# Approximate values from a learned model for possibly hypothetical materials

CsCu₃Se₂ [C2/m, No. 12] was studied in ML-r²SCAN, where its estimated band gap Eg equals 0.57 eV.